Properties predicted by machine learning for real and hypothetical materials (not simulated directly)

| Compound | Space group | System | Method | Result |
|---|---|---|---|---|
| rhombohedral PdHfF6 | No. 148 | - | ML-DFT-r2SCAN | predicted volume deformation potential of the minimum direct band gap -0.02 eV |
| CuAlAuTe4 | I-4 | - | ML-r²SCAN+rVV10 | net magnetic moment μ 0.000 μ_B/atom |
| Ce7Mo21Ir3W6 | P-3m1 | - | ML-DFT-r2SCAN | energy width ΔE of the hyperbolic window 0.000 eV |
| orthorhombic Co5Au3B4 | No. 38 | - | ML-DFT-r2SCAN | cohesive energy per atom 4.90 eV/atom |
| monoclinic KMgAg2F5 | No. 5 | at 300 K | ML-r²SCAN+U | coherence contribution to lattice thermal conductivity in percent 37.1 |
| CaPr2O4 | Cmcm | - | ML-r²SCAN shifted to the HSE06 gap | Abbe number 33.9 |
| La2Mn3Cr2Cu8Pd4 | P-3m1 | - | ML-DFT-r2SCAN | atomisation energy per atom including spin-orbit effects 4.05 eV/atom |
| BaV2O4 | C2 | - | ML-r²SCAN+U | V/N 14.5 Å³ per atom |
| hexagonal Fe3SiCo3 | No. 176 | - | ML-r²SCAN+rVV10 | Young's modulus 233 GPa |
| cubic ordered Mg1.2Zn0.8Sn | No. 225 | - | ML-DFT-r2SCAN | cohesive energy per atom 2.16 eV/atom |
| Ti3CrCu2N2 | P3m1 | - | ML-DFT-r2SCAN | longitudinal sound velocity 6.98 km/s |
| tetragonal La2YGaP4Pd10 | No. 139 | - | ML-DFT-r2SCAN | LSPR quality factor −ε′/ε″ (λ = 633 nm) 0.06 |